Machine-learning estimates, not calculations

According to ML-predicted r2SCAN+rVV10, Ta(110) in contact with rhenium diboride-type ReB$_{2}$(11$\bar{2}$0) (remark: this method has passed no lab check, and failed one on pairs that react) has a work of separation of 5.77 J m⁻².
According to ML-predicted r2SCAN+rVV10, Mo$_{3}$Ga(110) on top of Cu$_{6}$Sn$_{5}$(100) has a work of separation of 3.87 J m⁻².
According to ML-predicted r2SCAN+rVV10, Hf(0001) on YB2(10−11) (aluminium diboride structure) (remark: this method has passed no lab check, and failed one on pairs that react) has a work of separation of 3.05 J m⁻².
At the ML-predicted r2SCAN+rVV10 level, Mo$_{3}$B$_{2}$(110) on top of ZrW$_{2}$(110) shows a work of separation of 6.12 J m⁻².
According to ML-predicted r2SCAN+rVV10, Fm-3m Pd(100) on R-3c Ba3W2O9(01-12) (remark: this method failed a lab check: work of separation) has a work of separation of 0.79 J m⁻².
At the ML-predicted r2SCAN+rVV10 level, I41/amd Mg2NF(001) on R-3m RbSmO2(10-11) shows a work of separation of 0.48 J m⁻².
According to ML-predicted r2SCAN+rVV10, CoSn(10$\bar{1}$0) on top of Pd$_{7}$Se$_{4}$(110) has a work of separation of 2.99 J m⁻².
At the ML-predicted r2SCAN+rVV10 level, CaAg(001) on top of KAuO$_{2}$(010) (remark: this method failed a lab check: work of separation) shows a work of separation of 0.79 J m⁻².